Within ML-DD-RSH-CAM, a missing arsenic atom (v_As) in MgAl4As4Se (R3m) (remark: further charges may be stable) is found to have a transition level above valence band (0/-1) of 1.94 eV.
CaMnSn6 (P3m1) was studied in ML-DFT (r2SCAN), where its plasma frequency equals 3.35 eV.
MnPdTeO6 (P312) was studied in ML-DFT (r2SCAN), where its bulk modulus equals 138 GPa.
the P6_3/mmc PtSn(10-11)/Pm-3m KMgH3(100) contact, coincidence cell 4 was studied in ML-r2SCAN+rVV10 with HSE06 band edges (remark: this method failed a lab check), where its electron barrier equals 1.30 eV.
BiCu3Se3 (R-3) was studied in ML-DD-r2SCANH with spin-orbit coupling, where its estimated band gap equals 0.78 eV.
SrNi2As4 (Fddd) was studied in ML-hybrid DFT (HSE06), where its estimated band gap equals 0.00 eV.
Within an ML model of a dielectric-dependent hybrid + SOC, PbTiO3/BaxSr1−xZrO3 (x = 0.5), strained to GdScO3 (001) (remark: this method failed a lab check) is found to have an electron barrier from the first layer into the second of 1.66 eV.
Within ML-hybrid DFT (HSE06), a cobalt substitutional on calcium (Co_Ca) in CaSc2TiO6 (R3) (remark: further charges may be stable) is found to have a transition level above valence band (+1/0) of 1.89 eV.
HfTaNb2C4 (P2/m) was studied in ML-DFT (r2SCAN), where its formation energy equals -0.77 eV/atom.
Within ML-DFT (r2SCAN), FeAs4 (P21/c) is found to have an electronic permittivity of 20.5.
Within ML-r2SCAN+rVV10 with HSE06 band edges, 1L-BiOCl contacted by ZrSiSe (remark: this method failed a lab check) is found to have an electron barrier of 0.22 eV.
Within ML-DFT (r2SCAN), the (116) surface of Mn4RuCo2Ga (I-4m2) is found to have a work function of 4.45 eV.
amorphous Ge56S44 was studied in ML-r2SCAN+rVV10 (remark: a learned potential made the glass), where its density equals 3.87 g/cm³.
Within ML-r2SCAN+rVV10, 1L-MoS2 contacted by V(110) is found to have a unrelaxed work of separation of 2.55 J/m².
Co at infinite dilution in bct In was studied in ML-DFT (r2SCAN), where its heat of solution from its element equals 1.48 eV.
Within ML-r2SCAN+rVV10, Na2CdHgCl6 (R3) is found to have a hole mass of 3.01 m_e.
Within ML-r2SCAN+rVV10, bilayer PdTe (remark: this method failed a lab check) is found to have a work of separation of 0.761 J/m².
HfSc on amorphous Al2O3 was studied in ML-DFT (r2SCAN) (remark: a learned potential made the glass), where its unrelaxed work of separation equals 4.22 J/m².
Within ML-r2SCAN+rVV10, bilayer Cu2TiS4 (remark: this method failed a lab check) is found to have a work of separation of 0.381 J/m².
Within ML-DFT (r2SCAN), the (0001) surface of Ag2CuGa2 (P-3m1) is found to have a work function of 4.24 eV.
1L-MoTe2 contacted by Fe(110) was studied in ML-r2SCAN+rVV10 with HSE06 band edges (remark: this method failed a lab check), where its electron barrier equals 0.67 eV.
Within ML-hybrid DFT (HSE06), the (110) surface of MgAlRuF8 (C2/m) (from the bulk band edges) is found to have an ionization potential of 8.57 eV.
the Pd3Sn/Si(001) contact was studied in ML-DFT (r2SCAN), where its interface energy equals -0.02 J/m².
Within an ML model of a dielectric-dependent hybrid + SOC, SrSnO3/Ba0.5Ca0.5Sn0.75Ti0.25O3 on SrSnO3(001) (remark: this method failed a lab check) is found to have an electron barrier from the first layer into the second of 0.73 eV.
Within ML-DFT (r2SCAN), primitive tetragonal YRh4B4 is found to have an estimated band gap of 0.00 eV.
Within ML-DFT (r2SCAN), (Cs,Mg)Ox-inserted amorphous SiO2/HfO2 (inserted cations: 75% Cs, 25% Mg) (remark: a learned potential made the glass; this method failed a lab check; the HfO2 is largely crystalline) is found to have a threshold shift of -1.871 V.
Within ML-DFT (r2SCAN), Ir at infinite dilution in Sn (Fd-3m) is found to have a heat of solution from its element of 1.18 eV.
Within ML-r2SCAN+rVV10, the (111) surface of ordered Bi2Se0.75S2.25 (C2/m) is found to have an ionization potential of 5.33 eV.
Within ML-r2SCAN+rVV10 with HSE06 band edges, the C2/m NbAs2(20-1)/F-43m BeSe(110) contact (remark: this method failed a lab check) is found to have an electron barrier of 1.71 eV.
BaTiO3/KSbO3 on Ba0.5Ca0.5HfO3(001) was studied in an ML model of a dielectric-dependent hybrid + SOC (remark: this method failed a lab check), where its electron barrier from the first layer into the second equals -2.09 eV.
Within ML-r2SCAN+rVV10, LiEu2Al (P4/mmm) is found to have a shear modulus of 17.6 GPa.
Li3ReH8 (I-42m) was studied in ML-DFT (r2SCAN) (remark: without LO-TO splitting), where its highest zone-center phonon equals 2021 cm-1.